Predictions of a model fitted to DFT (not calculations):

(100) In2TiVN5 surface (Cmc2_1), from the bulk band edges by ML-hybrid DFT (HSE06) -> electron affinity 3.6 eV
BaIrSiSb2 (P4/mmm) by ML-DFT (r2SCAN) (remark: probably metallic, and in good metals electrons carry most of the heat) -> minimum lattice thermal conductivity 0.57 W/(m K)
Na4PbO4 (Cmcm), at 300 K by ML-DFT (r2SCAN) -> lattice thermal conductivity 3.1 W/(m K)
Mg2SeS (P4_2/mbc) by ML-DFT (r2SCAN) -> strongest infrared line's intensity 787 km/mol
KNaBr2 (P4/nmm) by ML-r2SCAN shifted to the HSE06 gap -> refractive index at 589 nm (along c) 1.7
(10-1) Ba2Ra3Ta10O30 surface (C2/m) by ML-DFT (r2SCAN) -> filled surface states above valence top 0.39 eV
Ni12Cu3In (P4/mmm) by ML-DFT (r2SCAN) -> reflectance (450 nm) 59 %
Ag2HgSiSe4 (I-42m) by ML-DFT (r2SCAN) -> vibrational free energy (298 K) -55 meV/atom
Ta4FeRu (I4/mmm) by ML-DFT (r2SCAN) -> interband ε2 (0.5 eV) 72
Y3Sn3Ir5RuW3 (P4mm) by ML-DFT (r2SCAN) -> reflectance (633 nm) 51 %
Mg3Ga6NiRh2 (P4/mbm) by ML-DFT (r2SCAN) -> wavelength (dip in reflectance) 482 nm
Ca28Ga11 (Imm2) by ML-DFT (r2SCAN) -> least unscreened plasma energy over polarisations 0.9 eV